formula & space group & case & functional & remark & result \\
\hline
MgZrO3 & R3c, rhombohedral & H_i defect & an ML model of the study of a defect (r2SCAN, against HSE06's band edges, with one trapped carrier's self-interaction removed) & further charges may be stable & formation energy of the defect with the Fermi level at mid-gap, under growth conditions that favour it 0.9 eV \\
amorphous Si75H25 at 2.096 g/cm³ & - & - & ML-r2SCAN+rVV10 & a learned potential made the glass & elastic modulus 83 GPa \\
Sc9Sn3La2 & P-3m1 & - & ML-r2SCAN & - & free-carrier plasma frequency 2.1 eV \\
amorphous silicon titanium oxide (Ti/(Si+Ti) = 0.32) & - & - & ML-HSE06 & a learned potential made the glass & estimated band gap (tail states included) 4.8 eV \\
NiPt2Si6 & I4/mmm, tetragonal & (112) surface plane & ML-RPBE & - & RPBE adsorption energy of C 3.4 eV \\
Nb3AsO10 & P1, triclinic & - & ML-r2SCAN & - & modulus of rigidity 75 GPa \\
TaGaAl & I4_1/amd, tetragonal & (001) surface plane & ML-r2SCAN & - & γ_surf 1.5 J/m2 \\
HoAuAs & P6_3/mmc, hexagonal & - & ML-r2SCAN & - & electrical resistivity at 300 K 65 μΩ-cm \\